Surrogate-model predictions

compound & symmetry & system & method & result \\
\hline
bulk hexagonal BN & - & complex of Ag on the B site and a Hf_B substitution & ML-HSE06 & binding energy with pair and constituents neutral 4.1 eV \\
monoclinic HfO2 & - & nearest-neighbor pair of an extra, interstitial O atom and Al in place of one Hf atom & ML-estimated HSE06 & binding energy evaluated at the host's own trapped hole's level 0.87 eV \\
silicon & - & Au_Si-Cu_i pair & ML-estimated HSE06 & binding energy (positive if they attract) (Fermi level at mid-gap) 0.76 eV \\
HfSiO4 & I41/amd & Mg on the Hf sublattice and Sb on the Hf sublattice side by side & ML-HSE06 & binding energy (positive if they attract) (Mg_Hf(-1) + Sb_Hf(+1) → Mg_Hf–Sb_Hf(0)) 0.44 eV \\
HfZrO4 & Pc & sodium atom occupying a hafnium site next to phosphorus replacing a zirconium atom, an ordered alloy & ML-estimated HSE06 & pair binding energy for a Fermi level at the conduction band's bottom -0.75 eV \\
alpha-Al2O3 & R-3c & iron in place of one aluminum atom paired with hafnium substituting for aluminum & surrogate HSE06 & pair binding energy (Fe_Al(-1) + Hf_Al(+1) → Fe_Al–Hf_Al(0)) 1.01 eV \\
4H-SiC & P63mc & Ga at a site normally held by C next to Se occupying one C site & ML-HSE06 & binding energy at E_F = the conduction band's bottom 0.18 eV \\
rhombohedral LaAlO3 & R-3c & first-neighbour pair formed by Re substituting for La and a single Sc atom replacing La & ML-predicted HSE06 & Fermi-level-dependent binding energy at mid-gap 0.13 eV \\
cassiterite (SnO2) & - & vacancy of Sn next to interstitial Cl & ML-predicted HSE06 & neutral-state association energy 3.82 eV \\
α-quartz SiO2 & - & one K atom in an interstitial position with an extra Li atom between lattice sites as its nearest neighbour & ML-estimated HSE06 & binding energy for K_i(-1) + Li_i(+1) → K_i–Li_i(0) 2.09 eV \\
cubic scandium oxide & - & interstitial vanadium next to P at the O position & estimated DFT-HSE06 & binding energy (positive if they attract) (between neutral defects) 3.07 eV \\
wurtzite GaN & P63mc & niobium replacing a gallium atom beside boron on the gallium site & ML-HSE06 & binding energy (positive if they attract) (between neutral defects) 0.3 eV \\
CuAu-I ordered InGaAs2 & P-4m2 & nearest-neighbor pair of Ta at a Ga site and Sc in place of one Ga atom, an ordered alloy & estimated HSE06 & binding energy (positive if they attract) (Sc_Ga(0) + Ta_Ga(+2) → Sc_Ga–Ta_Ga(+2)) 0.03 eV \\
wurtzite BeO & - & C substituting for O next to Li at a Be site & ML-HSE06 & neutral binding energy 3.25 eV \\
diamond & - & Cl on C's site next to O on C's site & ML-predicted HSE06 & binding energy for E_F pinned at mid-gap 6.03 eV \\
germanium & - & Ni interstitial beside a Mn atom occupying a Ge site & ML-estimated HSE06 & binding energy, neutral complex from neutral partners 0.37 eV \\
β-Si3N4 & - & Nb replacing a Si atom paired with Sb replacing a Si atom & ML-estimated HSE06 & fixed-charge binding energy (q = -3) 0.47 eV \\
zinc-blende GaAs & - & Sn on Ga's site next to Zr on Ga's site & surrogate HSE06 & Fermi-level-dependent binding energy at the conduction band's bottom -0.26 eV \\
rutile TiO$_2$ & P4$_2$/mnm & Ti-site Y next to vanadium at an interstitial site & surrogate HSE06 & E$_{bind}$ (positive if bound) for Y$_\text{Ti}$[1-] + vanadium$_\text{i}$[1+] → (Y$_\text{Ti}$–vanadium$_\text{i}$)[0] 0.24 eV \\
bixbyite In2O3 & - & Ta_In-Zn_In pair & ML-predicted HSE06 & binding energy with pair and constituents neutral 2.78 eV \\
fluorite CaF2 & - & W_Ca-Li_i complex & ML-HSE06 & defect-pair binding energy for W_Ca(-1) + Li_i(+1) → W_Ca–Li_i(0) 1.04 eV \\
ZrSiO4 & I41/amd & nearest-neighbor pair of selenium at an oxygen site and sodium in place of one zirconium atom & surrogate HSE06 & binding energy of the -1 complex 2.64 eV \\
SiGe, ordered as zinc blende (the real alloy is random) & - & complex of one P atom in place of a host Ge atom and Zn substituting for Ge at nearest-neighbour separation & ML-estimated HSE06 & pair binding energy (P_Ge(+1) + Zn_Ge(-2) → P_Ge–Zn_Ge(-1)) 0.65 eV \\
wurtzite AlN & - & nearest-neighbor pair of Sc substituting for Al and Mn in place of one Al atom & estimated HSE06 & binding energy of the complex formed via Mn_Al(+1) + Sc_Al(0) → Mn_Al–Sc_Al(+1) 0.1 eV \\
2H-WSe2 & P63/mmc & substitutional molybdenum on the tungsten sublattice next to a rhenium atom occupying a tungsten site & ML-estimated HSE06 & fixed-charge binding energy for Mo_W(0) + Re_W(-1) → Mo_W–Re_W(-1) -0.16 eV \\
zinc-blende CdTe & - & As_Te-Br_Te complex & ML-predicted HSE06 & binding energy in the neutral charge state 1.74 eV \\
2H-MoS2 & P63/mmc & nearest-neighbor pair of O at a S site and substitutional Ge on the Mo sublattice & ML-estimated HSE06 & complex binding energy, Ge_Mo(-1) + O_S(0) → Ge_Mo–O_S(-1) 0.17 eV \\
zincite (ZnO) & - & nearest-neighbour pair of one Cr atom in an interstitial position and substitutional Se on the O site & ML-estimated HSE06 & fixed-charge binding energy for Se_O(0) + Cr_i(+2) → Se_O–Cr_i(+2) 0.2 eV \\